Machine-learning estimates, not calculations

crystal	space group	system	method	remark	result
rhombohedral YOF	-	interstitial Si, q = 0	estimated HSE06	-	migration enthalpy 1.39 eV
β-Si3N4	P63/m	Na_Si substitutional defect in the first coordination shell of I at a site normally held by N	ML-HSE06	shallow levels aren't counted	-1/-2 transition level relative to the CBM (downward) 1.34 eV
β-Ga2O3	C2/m	Al_Ga-B_Ga pair	estimated HSE06	shallow levels aren't counted	ε(+1/0) above the valence band maximum 0.62 eV
rock-salt MgO	-	nearest-neighbor pair of Sb on the Mg site and Mn on the Mg site	ML-HSE06	-	charge-neutral pair binding energy 0.7 eV
silicon	-	Ag-on-Si substitution in the first coordination shell of one Pd atom in place of a host Si atom	ML-HSE06	shallow levels aren't counted	distance of the 0/-1 level below the conduction band 0.52 eV
diamond	-	P in place of one C atom paired with a Cr atom at an interstitial site	ML-predicted HSE06	shallow levels aren't counted	transition level below conduction band (+2/+1) 3.07 eV
wurtzite ZnO	-	Ni_i interstitial beside a vacant zinc site	surrogate HSE06	-	binding energy (positive if they attract) (v_Zn(-1) + Ni_i(+1) → v_Zn–Ni_i(0)) 3.58 eV
alpha-quartz SiO2	-	gallium on the silicon site next to substitutional tin on the silicon sublattice	surrogate HSE06	shallow levels aren't counted	ε(+1/0) referenced to the valence band edge 0.16 eV
Ag	Fm-3m	S_Ag–V_Ag pair, fcc	ML-r2SCAN	-	migration enthalpy 0.46 eV
zinc-blende SiGe	F-43m	Si on Ge's site next to interstitial Li, an ordered alloy	ML-HSE06	-	binding energy at E_F = the valence band's top 0.05 eV
bixbyite In2O3	Ia-3	Be on In's site next to Sn on In's site	ML-predicted HSE06	-	binding energy (positive if they attract) (Fermi level at the host's own trapped hole's level) -0.59 eV
rutile GeO2	-	defect pair of a Cu-on-Ge substitution and a vanadium interstitial	ML-estimated HSE	-	binding energy of the complex (n-type limit, EF = Ec, energy cost of separating the pair) 2.34 eV